| Crystal | Method | Remark | Electron barrier from the first layer into the second layer [eV] |
|---|---|---|---|
| In0.5Al0.0625Ga0.4375As/AlAs1−xPx (x = 0.25) heterojunction, strained to InP (001) | ML-HSE06 with spin–orbit coupling | this method failed a lab check | 0.41 |
| In0.375Ga0.625As0.5Sb0.5/GaAs1−xSbx (x = 0.6875) heterojunction, strained to InP (001) | ML-HSE06 with spin–orbit coupling | this method failed a lab check | 0.26 |
| Cd0.0625Mg0.9375S0.125Te0.875/ZnxCd1−xTe (x = 0.375) heterojunction, strained to CdTe (110) | ML-HSE06 with spin–orbit coupling | this method failed a lab check | -0.58 |
| AlAs/In0.125Al0.625Ga0.25P heterojunction, strained to Si0.78125Ge0.21875 (001) | ML-HSE06 with spin–orbit coupling | this method failed a lab check | -0.02 |
| AlP/Al0.875Ga0.125As0.625P0.375 heterojunction, strained to GaAs (001) | ML-HSE06 with spin–orbit coupling | this method failed a lab check | 0.32 |
| InxGa1−xAs (x = 0.875)/In0.5625Al0.3125Ga0.125P heterojunction, strained to GaAs (001) | ML-HSE06 with spin–orbit coupling | this method failed a lab check | 0.90 |
| ZnxCd1−xSe (x = 0.5625)/CdxMg1−xS (x = 0.625) heterojunction, strained to GaAs (001) | ML-HSE06 with spin–orbit coupling | this method failed a lab check | 0.09 |
| AlAs0.8125P0.1875/In0.25Al0.25Ga0.5As0.6875Sb0.3125 on InP(110) | ML-HSE06 with spin–orbit coupling | this method failed a lab check | -0.08 |
| InxGa1−xN (x = 0.125)/AlxGa1−xN (x = 0.625) heterojunction, strained to AlN (0001) | ML-HSE06 with spin–orbit coupling | this method failed a lab check | 1.20 |
| InxGa1−xSb (x = 0.9375)/In0.375Al0.625As0.9375Sb0.0625 heterojunction, strained to GaSb (001) | ML-HSE06 with spin–orbit coupling | this method failed a lab check | -0.03 |
| AlxGa1−xSb (x = 0.0625)/InP1−xSbx (x = 0.5) heterojunction, strained to In0.5Ga0.5As (001) | ML-HSE06 with spin–orbit coupling | this method failed a lab check | -0.49 |
| InxGa1−xP (x = 0.4375)/AlAs1−xPx (x = 0.375) heterojunction, strained to Ge (110) | ML-HSE06 with spin–orbit coupling | this method failed a lab check | -0.17 |
| GaAs/In0.5Al0.375Ga0.125As on GaAs(001) | ML-HSE06 with spin–orbit coupling | this method failed a lab check | -0.03 |
| InxGa1−xAs (x = 0.125)/AlxGa1−xAs (x = 0.1875) heterojunction, strained to GaAs (001) | ML-HSE06 with spin–orbit coupling | this method failed a lab check | 0.27 |
| Hg0.0625Zn0.9375Se0.5Te0.5/In0.0625Al0.875Ga0.0625As on InAs0.5625Sb0.4375(110) | ML-HSE06 with spin–orbit coupling | this method failed a lab check | 0.06 |
| AlP1−xSbx (x = 0.125)/InxGa1−xAs (x = 0.3125) heterojunction, strained to In0.375Al0.625As (001) | ML-HSE06 with spin–orbit coupling | this method failed a lab check | -0.16 |
| AlSb/In0.875Al0.125As on InP(110) | ML-HSE06 with spin–orbit coupling | this method failed a lab check | -0.66 |
| HgxMg1−xSe (x = 0.625)/In0.375Al0.4375Ga0.1875As0.4375Sb0.5625 heterojunction, strained to GaSb (001) | ML-HSE06 with spin–orbit coupling | this method failed a lab check | 0.87 |
| In0.6875Ga0.3125As0.875P0.125/AlxGa1−xP (x = 0.1875) heterojunction, strained to AlAs0.0625P0.9375 (001) | ML-HSE06 with spin–orbit coupling | this method failed a lab check | 0.54 |
| AlxGa1−xN (x = 0.25)/In0.125Al0.375Ga0.5N heterojunction, strained to Cd0.125Zn0.875O (0001) | ML-HSE06 with spin–orbit coupling | this method failed a lab check | -0.14 |
| InxAl1−xP (x = 0.5)/In0.25Al0.4375Ga0.3125As heterojunction, strained to GaAs (001) | ML-HSE06 with spin–orbit coupling | this method failed a lab check | 0.05 |
| Ge/Si1−xGex (x = 0.15625) heterojunction, strained to Si0.40625Ge0.59375 (001) | ML-HSE06 with spin–orbit coupling | this method failed a lab check | -0.59 |
| GaAs0.1875Sb0.8125/InAs0.1875P0.75Sb0.0625 on GaSb(001) | ML-HSE06 with spin–orbit coupling | this method failed a lab check | -0.31 |
| Zn0.6875Cd0.3125Se/Zn0.8125Cd0.125Mg0.0625Se on InP(001) | ML-HSE06 with spin–orbit coupling | this method failed a lab check | 0.18 |
| CdxMg1−xS (x = 0.0625)/ZnS1−xTex (x = 0.5625) heterojunction, strained to ZnSe (001) | ML-HSE06 with spin–orbit coupling | this method failed a lab check | -0.05 |
| Al0.6875Ga0.3125As0.5625P0.4375/GaP on Si(110) | ML-HSE06 with spin–orbit coupling | this method failed a lab check | 0.34 |
| InxAl1−xAs (x = 0.125)/AlAs heterojunction, strained to GaAs (110) | ML-HSE06 with spin–orbit coupling | this method failed a lab check | -0.02 |
| InxGa1−xAs (x = 0.3125)/AlAs heterojunction, strained to AlP0.125Sb0.875 (001) | ML-HSE06 with spin–orbit coupling | this method failed a lab check | 0.68 |
| In0.375Al0.1875Ga0.4375As/In0.3125Al0.3125Ga0.375As heterojunction, strained to In0.375Al0.625As (001) | ML-HSE06 with spin–orbit coupling | this method failed a lab check | 0.13 |
| GaAs/AlAs0.1875P0.625Sb0.1875 heterojunction, strained to GaAs (001) | ML-HSE06 with spin–orbit coupling | this method failed a lab check | -0.14 |
| AlxGa1−xN (x = 0.125)/In0.1875Al0.4375Ga0.375N heterojunction, strained to GaN (0001) | ML-HSE06 with spin–orbit coupling | this method failed a lab check | -0.20 |
| In0.375Ga0.625P/In0.5Al0.5P on GaAs(001) | ML-HSE06 with spin–orbit coupling | this method failed a lab check | -0.07 |